Rough figures, taken from calculations and perturbed at random.

In the approximate r2SCAN description of Na as an interstitial at the interface of Si0.75Ge0.25 on Si(110) (0.6×10¹⁴ per cm²) (remark: the alloy is an ordered stand-in), the interface segregation energy with respect to a bulk-like site in Si<sub>0.75</sub>Ge<sub>0.25</sub> is about 0.04 eV.
Applied to Al substituting for Ge or Si at the Ge/Si(001) heterointerface (areal density 1.69 × 10¹⁴ cm⁻²), approximate r2SCAN gives the interfacial segregation energy (Ge bulk reference) as 0.08 eV.
In the approximate r2SCAN description of the GaAs/Ge(001) interface containing H interstitials (areal density 0.78 × 10¹⁴ cm⁻²) (remark: another sort of site lies lower), the interfacial segregation energy (Ge bulk reference) is -0.18 eV.
The approximate HSE06 value of the interfacial segregation energy (Ge bulk reference) for the GaAs/Ge(001) interface containing Li interstitials (areal density 1.55 × 10¹⁴ cm⁻²) is about -0.08 eV.
For C_Ge or C_Si at the Si<sub>0.5</sub>Ge<sub>0.5</sub>/Ge(001) heterointerface (areal density 1.55 × 10¹⁴ cm⁻²) (remark: the alloy is an ordered stand-in), the interface segregation energy with respect to a bulk-like site in Si<sub>0.5</sub>Ge<sub>0.5</sub> expected from approximate r2SCAN is -0.05 eV.
The predicted interface segregation energy with respect to a bulk-like site in In<sub>0.5</sub>Ga<sub>0.5</sub>P for Sn in place of Ga or In at the interface of In0.5Ga0.5P on GaAs(001) (1.56×10¹⁴ per cm²), using approximate r2SCAN, is about -0.09 eV.
Method: approximate r2SCAN; property: interface segregation energy with respect to a bulk-like site in Si<sub>0.5</sub>Ge<sub>0.5</sub>; structure: Cl as an interstitial at the interface of Si0.5Ge0.5 on Ge(001) (0.78×10¹⁴ per cm²) (remark: the alloy is an ordered stand-in); value: 0.2 eV.
